AgSn2Ge2 (I-4) | ML-r2SCAN+rVV10 | shear elastic modulus: 17.1 GPa
Ge48Sb5Te47 glass | ML-r2SCAN+D3 (remark: a learned potential made the glass) | formation energy: 0.06 eV atom⁻¹
W (Im-3m), dilute Ba solute | ML-DFT (r2SCAN) | solution enthalpy referenced to the pure solute element: 7.27 eV
Mg32MnPt16P15 (Fmm2) | ML-DFT (r2SCAN) | estimated bandgap: 0.00 eV
Mo15Se19 (R-3c) | ML-hybrid DFT (HSE06) | estimated bandgap: 0.00 eV
monolayer MoSSe (Se side down) on TaN(100) | ML-r2SCAN+rVV10 | unrelaxed work of separation W_sep: 1.24 J/m²
BaSrS2 (10-14) surface (R-3m) | an ML model of the study of adsorption in HSE06+D4 (starting from r2SCAN+rVV10's structures) | ΔE_H* (HSE06+D4): 1.42 eV
Nb6C5 on β-Ga2O3(010) | ML-DFT (r2SCAN) | interface energy: 1.52 J/m²